Surrogate-model predictions

Calculations on Re(0001) in contact with Ta2Si(101) with ML-estimated r²SCAN+rVV10 (remark: this method has passed no lab check, and failed one on pairs that react) yield a W_sep of 4.94 J/m^2.
Calculations on P-3m1 Ce2N2Se(01-11) on Pna21 MgSiN2(100) with ML-estimated r²SCAN+rVV10 yield a W_sep of 1.44 J/m^2.
With ML-estimated r²SCAN+rVV10, we obtain for InGaAs2(100) [zincblende (110)] on hexagonal CdS(11-20) a W_sep of 0.58 J/m^2.
With ML-estimated r²SCAN+rVV10, we obtain for Re(0001) on TaN-ended Ta2N(11−21) (ε-Fe2N structure) (remark: this method has passed no lab check, and failed one on pairs that react) a W_sep of 4.67 J/m^2.